Estimated by a model fitted to DFT

{"formula": "Fm-3m ThO2(111) on Cmce P(010)", "xc": "ML-estimated r2SCAN+rVV10", "work of separation [J/m²]": 0.4}
{"formula": "CaH2(001) with a Ti3AlC(100) overlayer", "xc": "ML-estimated r2SCAN+rVV10", "remark": "this method failed a lab check: work of separation", "work of separation [J/m²]": 1.3}
{"formula": "As2Se3(010) with a TiW(110) [bcc (110)] overlayer", "xc": "ML-estimated r2SCAN+rVV10", "remark": "this method failed a lab check: work of separation", "work of separation [J/m²]": 2.7}
{"formula": "KHgF3(100) with a BaSe(100) overlayer", "xc": "ML-estimated r2SCAN+rVV10", "work of separation [J/m²]": 1.8}